ML-r2SCAN predicts that a (110)-oriented surface of CaIn₂O₄ (calcium indium oxide) (Pna2₁) has an ionization potential (IP) of 5.52 eV.
ML-r2SCAN+rVV10 predicts that a (010)-oriented surface of B₆P (Cmcm) has an ionization potential (IP) of 5.76 eV.
ML-r2SCAN+rVV10 gives the (113) surface of NH4ZnCl3 (P-4m2) an ionization potential (IP) of 7.30 eV.
ML-r2SCAN+rVV10 predicts that a (001)-oriented surface of C₁₃H₁₅NO₃ (P1̄) has an ionization potential (IP) of 5.16 eV.